# Output of a DFT surrogate for possibly hypothetical materials (not calculations)

With ML-r2SCAN meta-GGA, we obtain for HgC4F6 in P-1 a high-frequency dielectric constant of 2.49.
Calculations on N on Ti's site in CaMnTiN3 in C2/c with ML-r2SCAN with HSE06 band edges (remark: further charges may be stable) yield an acceptor ionization energy (0/-) of 1.17 eV.
With ML-r2SCAN+rVV10, we obtain for amorphous Ge37Se56Te7 (remark: a learned potential made the glass) a ΔE_f of -0.16 eV atom⁻¹.
Calculations on Pt3Sn(111) on Ti-ended Ti2SnC(0001) (211 MAX structure) with ML-r2SCAN+rVV10 (remark: this method failed a lab check) yield an interfacial work of separation of 5.06 J/m².
Calculations on Ag3Cs3P2 in R-3m, rhombohedral (T = 300 K) with ML-r2SCAN+rVV10 yield a phonon thermal conductivity of the isotopically pure crystal of 0.65 W m⁻¹ K⁻¹.
With ML-r2SCAN with HSE06's shift, we obtain for a-(SnO2)0.889(In2O3)0.067(La2O3)0.044 (remark: a learned potential made the glass; this method failed a lab check) an estimated E_g (Tauc) of 2.43 eV.
With ML-r2SCAN+rVV10, we obtain for the (0001) face of Al2InNi in P-3m1, trigonal a work function of 4.10 eV.
With ML-r2SCAN meta-GGA, we obtain for Sn2Mo2N in Pmmm an estimated bandgap energy of 0.00 eV.
Calculations on a dilute S solute in Pd in Fm-3m with ML-r2SCAN meta-GGA yield a solution energy relative to the elemental solute of 0.29 eV.
With ML-r2SCAN meta-GGA, we obtain for Ir and Fe on each other's sites in FeIrF6 in R-3 (charge: 0) an antisite pair formation energy (nearby sites) of 0.63 eV.
Calculations on Rh5VMg4 in P4/mmm, tetragonal with ML-r2SCAN meta-GGA yield a bare plasma frequency ω_pl of 4.13 eV.
Calculations on ScDyS3 in Pnma, orthorhombic with ML-r2SCAN meta-GGA yield an effective mass of electrons of 1.15 mₑ.
Calculations on the TiAl(101)–bismite-structured Bi2O3(−101) interface with ML-r2SCAN+rVV10 with HSE06 band edges yield an n-type barrier height of 1.04 eV.
Calculations on Ba0.5Sr0.5ZrO3/KNbO3 on SrTiO3(001) with an ML model of a dielectric-dependent hybrid with spin–orbit coupling (remark: this method failed a lab check) yield a valence band offset E_v(Ba0.5Sr0.5ZrO3) − E_v(KNbO3) of -0.22 eV.
With ML-r2SCAN meta-GGA, we obtain for HfAg4Ge6 in Pmna a bare plasma frequency ω_pl of 3.34 eV.
With ML-r2SCAN meta-GGA, we obtain for the Ti2Cu3–β-Ga2O3(001) interface an interfacial energy γ of -2.49 J/m².
With ML-r2SCAN meta-GGA, we obtain for Lu5CdSc5SiO18 in Pc a B_0 of 164 GPa.
With ML-r2SCAN+rVV10, we obtain for Cd7ZnRb4K4P8 in Pm, monoclinic an effective mass of electrons of 0.180 mₑ.
Calculations on a-Ga4As15Se81 with an ML model of a learned potential yield a mass density of 4.21 g/cm3.
With ML-r2SCAN meta-GGA, we obtain for a-(La2O3)0.481(SiO2)0.341(HfO2)0.178 (remark: a learned potential made the glass) a static relative permittivity of 19.8.
Calculations on Cl on O's site in CaFe2O4 in Pnma with ML-r2SCAN with HSE06 band edges (remark: further charges may be stable) yield a (+/0) donor level above the valence band of 2.87 eV.
Calculations on La6As2MnF6 in P-31m with ML-r2SCAN meta-GGA yield a B_0 of 71 GPa.
With ML-r2SCAN with HSE06's shift, we obtain for a-(HfO2)0.694(MgO)0.269(La2O3)0.036 (remark: a learned potential made the glass; this method failed a lab check) an estimated E_g (Tauc) of 5.59 eV.
Calculations on InPt2La8 in C2/m, monoclinic with ML-r2SCAN meta-GGA yield a bare plasma frequency ω_pl of 2.22 eV.
Calculations on a-(TiO2)0.844(Y2O3)0.156 with ML-r2SCAN meta-GGA (remark: a learned potential made the glass) yield a static relative permittivity of 27.4.
Calculations on the (101) face of Al5ZnHf2 in P4/mmm, tetragonal with ML-r2SCAN meta-GGA yield a surface energy of 1.78 J/m².
Calculations on a neutral Li vacancy defect (v_Li) in OsSc2Li in Fm-3m, cubic (Li-rich chemical potentials) with ML-r2SCAN meta-GGA yield a formation enthalpy of 0.51 eV.
Calculations on Na2AlO4H4Cl in P4/nmm, tetragonal (T = 300 K) with ML-r2SCAN meta-GGA yield a phonon thermal conductivity of the isotopically pure crystal of 2.20 W m⁻¹ K⁻¹.
Calculations on LuMoO4 in P2/c with ML-HSE06, on the structure from r2SCAN+U yield a high-frequency dielectric constant of 5.00.
With ML-r2SCAN+rVV10, we obtain for Ga2S5 in Pnnm, orthorhombic an isotope-pure κ_ph at room temperature, averaged over directions (BTE, r2SCAN) of 5.3 W m⁻¹ K⁻¹.
With ML-HSE06 hybrid DFT, we obtain for ScMgSbTe in Pmn2_1, orthorhombic a static k value of 15.6.
Calculations on Ca4MgIn4Si3Pd3 in P-6, hexagonal with ML-r2SCAN meta-GGA yield an estimated bandgap energy of 0.00 eV.